Q: What does ML-DFT (PBEsol) give for the (114) surface of YGa2 (I41/amd)?
A: The surface energy is 1.29 J/m2.